Values estimated by a neural network for possibly hypothetical materials (not calculations):

- monoclinic ZrBa₆O₂ (C2/m): ML-r2SCAN+rVV10 predicted VBM–CBM gap 0.00 eV
- triclinic Na₄Ba₄Ge₂Te₉ (P1): ML-r2SCAN elastic shear modulus 11.7 GPa
- Fd3̄m ZnGa₂O₄(110) with a Fd3̄m Si(110) overlayer: ML-r2SCAN+rVV10 with HSE06 band edges valence band lineup (Si measured from ZnGa₂O₄) 3.36 eV
- melt-quenched amorphous Si₂₆.₄Al₅.₉La₂.₄O₆₅.₃: ML-r2SCAN (remark: a learned potential made the glass) low-frequency dielectric constant 5.40
- AgGaSiSe4 (I-4), Ga on Si's site: ML-DD-RSH-CAM (remark: further charges may be stable) (-/0) level relative to the valence band maximum 0.47 eV
- InₓAl₁₋ₓP (x = 0.0625)/GaP, (001) orientation, at the in-plane lattice constant of InP: ML-HSE06 + spin-orbit coupling (remark: this method failed a lab check) conduction band lineup (GaP measured from In₀.₀₆₂₅Al₀.₉₃₇₅P) 0.04 eV
- TaPd₂/InGaP₂(001): ML-r2SCAN with HSE06 band edges (remark: this method failed a lab check) n-SBH 0.82 eV
- PbZrₓTi₁₋ₓO₃ (x = 0.25)/SrGeO₃, (001) orientation, at the in-plane lattice constant of SrTiO₃: an ML model of a dielectric-dependent hybrid + spin-orbit coupling (remark: this method failed a lab check) conduction band lineup (SrGeO₃ measured from PbZr₀.₂₅Ti₀.₇₅O₃) -1.32 eV
- PdGa2S4 (P2/c), interstitial Pd: ML-HSE06 (remark: further charges may be stable) (0/+) level relative to the valence band maximum 0.70 eV
- melt-quenched amorphous Si₂₃.₈La₉.₈Ti₁.₄O₆₅: ML-r2SCAN (remark: a learned potential made the glass) form. energy -3.16 eV/atom
- BaMgS4O10 (P4/ncc): ML-r2SCAN+U and HSE06 static ε_r 6.9
- film of Ni(001) on BaF₂(110): ML-r2SCAN+rVV10 (remark: this method failed a lab check) work of separation W_sep 0.58 J/m²
- Re/AlGaSb₂(001): ML-r2SCAN interfacial energy 1.34 J/m²
- 4H SiC(112̄0) on an I4/mcm BaTe₂(101) substrate: ML-r2SCAN+rVV10 (remark: this method failed a lab check) work of separation W_sep 1.23 J/m²
- trigonal manganese(II) antimonate (P3̄1m), oxygen vacancy hopping, ion charge: 2, path: the easiest: ML-r2SCAN on a learned potential's paths diffusion barrier 1.16 eV
- monoclinic AuPt₂S₄ (P2/m), neutral sulfur vacancy (V_S), S-rich conditions: ML-r2SCAN+rVV10 formation energy E_f 2.02 eV
- Sb(0001) on Na2O(111) (antifluorite structure): ML-r2SCAN+rVV10 (remark: this method failed a lab check) work of separation W_sep 0.32 J/m²
- triclinic Cu₂V₁₂Si₃P₃ (P1̄): ML-HSE06 predicted VBM–CBM gap 0.00 eV
- orthorhombic ScPrS₃ (Pnma): ML-r2SCAN (remark: without LO-TO splitting) maximum zone-center phonon frequency (no LO-TO splitting) 364 cm^-1
- orthorhombic ThAgCsSe₃ (Cmcm): ML-r2SCAN and r2SCAN+rVV10 static ε_r 11.7
- melt-quenched amorphous Al₂₃.₉Si₈.₆Ti₄.₉O₆₂.₇: ML-r2SCAN+rVV10 (remark: a learned potential made the glass) energy of formation from the elements -3.15 eV/atom
- melt-quenched amorphous silicon-selenium-sulfur (18 at.% Si, 16 at.% Se and 66 at.% S): ML-HSE06 (remark: a learned potential made the glass) predicted energy gap excluding band tails 3.17 eV
- Fm3̄m Co₂FeGa(110) on a Fm3̄m SrS(100) substrate: ML-r2SCAN+rVV10 (remark: this method failed a lab check) work of separation W_sep 0.92 J/m²
- triclinic Mn₅SiP₆O₂₄ (P1): ML-r2SCAN+U predicted VBM–CBM gap 0.74 eV
- amorphous As25Ge21Sb7S37Se10: ML-r2SCAN+D3 (remark: a learned potential made the glass) predicted energy gap excluding band tails 1.67 eV
- tetragonal PtNi₂V (I4/mmm): ML-r2SCAN plasma energy 4.08 eV
- body-centered cubic columbium, dilute Au impurity: ML-r2SCAN E_sol relative to the pure solute element -0.66 eV
- tetragonal Cd₂SiTe₄ (100) (I4̄): ML-LDA surface energy σ 0.49 J/m²
- Pnma YFeO₃(001) on a C2/c YNbO₄(010) substrate: ML-r2SCAN+rVV10 (remark: this method failed a lab check) work of separation W_sep 1.76 J/m²
- monoclinic GaCdCuS₃ (Cm), lithium dopant on a cadmium site (Li_Cd): ML-r2SCAN with HSE06 band edges (remark: further charges may be stable) (-/0) level relative to the valence band maximum 0.14 eV
- P3̄m1 PtSe₂(0001) deposited on Amm2 BaTiO₃(100): ML-r2SCAN+rVV10 with HSE06 band edges (remark: this method failed a lab check) n-SBH 1.37 eV
- orthorhombic SnP₄O₁₁ (Cmce): ML-r2SCAN electron band mass 1.48 m0